Estimates, from a fitted model

Columns: ML-estimated total thermal conductivity [W/mK]; ML-estimated energy of formation [eV/atom]; ML-estimated Young's modulus E [GPa]; ML-estimated Debye θ [kelvin]; ML-estimated highest Raman-active frequency [cm^-1]
CuF (copper(I) fluoride) 2.26 -1.2 37 233 282
Si0.27Ge0.73 24.1 -0.03 130 411 427
Hf₃GeO₈ 4.01 -3.4 220 456 772
CrAgBO 6.2 -0.9 160 369 946
BaAgB₅S₉ 1.39 -0.74 34 242 991
YbYLi₂F₈ 2.94 -4.0 100 402 550
Ce5(SnSb)2 1.13 -1.0 76 197 170
Bi2Te0.25Se2.75 0.87 -0.28 51 177 170
CsP₁₂Ru₄ 9.8 -0.57 230 528 515
MnMoHSeO₇ 1.37 -1.5 54 306 1610
GdPt₄Cd 13.4 -0.75 170 234 229
GeO 6.4 -1.4 74 380 571
SmCo5As3 (Cmcm) 2.55 -0.53 180 370 309
AgCr₁.₇Sn₀.₃Se₄ (Fd-3m, No. 227) 1.01 -0.56 49 188 278
TiSnSe₆ 1.12 -0.67 43 202 323
AgTl₀.₆Rb₀.₄I₂ 0.197 -0.67 18 102 142